Surrogate-model predictions

Calculations on hafnium diffusing interstitially in WSe<sub>2</sub> [P6<sub>3</sub>/mmc, no. 194] (bulk 2H, 4+ charge state) with ML-estimated r²SCAN yield a migration barrier of 1.69 eV.

Calculations on cadmium at the indium position paired with a fluorine interstitial (Cd<sub>In</sub>–F<sub>i</sub>) in CuAu-I ordered In<sub>0.5</sub>Ga<sub>0.5</sub>As [P-4m2, no. 115] (an ordered alloy) with ML-predicted HSE06 (remark: shallow levels aren't counted) yield a transition level above valence band (0/-2) of 0.47 eV.

With estimated HSE06, we obtain for aluminum at the gallium position paired with molybdenum at the gallium position (AlGa–MoGa) in β-Ga<sub>2</sub>O<sub>3</sub> a binding energy (positive if they attract) (Fermi level at the host's own trapped hole's level) of -0.08 eV.

Calculations on diffusion of carbon-site cadmium via carbon vacancies in C [Fd-3m, no. 227] (diamond-cubic, 2+ charge state) with ML-predicted r²SCAN yield a migration barrier of 8.58 eV.

Calculations on silicon at the oxygen position paired with titanium at the germanium position (SiO–TiGe) in hexagonal GeO<sub>2</sub> with estimated HSE06 (remark: shallow levels aren't counted) yield a transition level below conduction band (-1/-2) of 0.93 eV.

With surrogate HSE06, we obtain for a potassium interstitial paired with the oxygen self-interstitial (K<sub>i</sub>–O<sub>i</sub>) in m-HfO<sub>2</sub> a binding energy (positive if they attract) (K_i(+1) + O_i(+1) → K_i–O_i(+2)) of 0 eV.

With ML-HSE06, we obtain for a complex of an interstitial Ni atom and a substitutional Ag impurity at the Ce site in ceria (CeO2) [Fm-3m, no. 225] (remark: shallow levels aren't counted) a transition level above valence band (+2/+1) of 0.93 eV.

Calculations on Si on N's site next to W on Al's site in wurtzite AlN [P63mc] with ML-predicted HSE06 yield a binding energy (positive if they attract) (Si_N(+1) + W_Al(+3) → Si_N–W_Al(+4)) of -0.29 eV.

Calculations on chlorine at the phosphorus position paired with a vacant phosphorus site (ClP–VP) in zinc-blende InP with surrogate HSE06 (remark: shallow levels aren't counted) yield a transition level above valence band (+1/0) of 1.28 eV.

With estimated HSE06, we obtain for hafnium at the gallium position paired with a nickel interstitial (Hf<sub>Ga</sub>–Ni<sub>i</sub>) in wurtzite GaN a binding energy (positive if they attract) (Fermi level at mid-gap) of -0.13 eV.

With estimated r²SCAN, we obtain for bromine diffusing interstitially in GaP [F-43m, no. 216] (zinc-blende, 1- charge state) a migration barrier of 0.92 eV.

With ML-HSE06, we obtain for C on Mg's site next to K on Mg's site in MgO [Fm-3m] a binding energy (positive if they attract) (between neutral defects) of 4.64 eV.

Calculations on gold at the silicon position paired with phosphorus at the carbon position (AuSi–PC) in 4H-SiC with estimated HSE06 yield a binding energy (positive if they attract) (between neutral defects) of 3.43 eV.

Calculations on carbon at the aluminum position paired with a vacant aluminum site (CAl–VAl) in rhombohedral perovskite LaAlO<sub>3</sub> with ML-estimated HSE06 yield a binding energy (positive if they attract) (C_Al(+1) + v_Al(+1) → C_Al–v_Al(+2)) of 0.79 eV.

Calculations on arsenic at the oxygen position paired with yttrium at the aluminum position (AsO–YAl) in alpha-Al<sub>2</sub>O<sub>3</sub> with ML-estimated HSE06 yield a binding energy (positive if they attract) (Fermi level at the valence band's top) of 0.74 eV.

Calculations on a substitutional hafnium dopant paired with a nitrogen interstitial (Hf<sub>Si</sub>–N<sub>i</sub>) in diamond cubic Si [Fd-3m, no. 227] with estimated HSE06 yield a binding energy (positive if they attract) (Hf_Si(0) + N_i(0) → Hf_Si–N_i(0)) of 0.73 eV.